| Crystal | Functional | Remark | Result |
|---|---|---|---|
| LaSc0.25Al0.75O3/SrSnO3 heterojunction, (001) orientation, at the in-plane lattice constant of AgNbO3 | an ML model of a dielectric-dependent hybrid+SOC | this method failed a lab check | conduction band step from LaAl0.75Sc0.25O3 to SrSnO3 -2.15 eV |
| SrTi0.5Hf0.5O3/AgNbO3 heterojunction, (001) orientation, at the in-plane lattice constant of SrTiO3 | an ML model of a dielectric-dependent hybrid+SOC | this method failed a lab check | conduction band step from SrHf0.5Ti0.5O3 to AgNbO3 -1.54 eV |
| Pb0.5Sr0.5SnO3/SrSnO3 heterojunction, (001) orientation, at the in-plane lattice constant of LaScO3 | an ML model of a dielectric-dependent hybrid+SOC | this method failed a lab check | conduction band step from Sr0.5Pb0.5SnO3 to SrSnO3 -0.13 eV |
| β-Ga1.75In0.25O3/β-In0.5Al1.5O3 heterojunction, (010) orientation, at the in-plane lattice constant of β-Al0.25In0.25Ga1.5O3 | an ML model of a dielectric-dependent hybrid+SOC | this method failed a lab check | conduction band step from β-In0.25Ga1.75O3 to β-Al1.5In0.5O3 1.04 eV |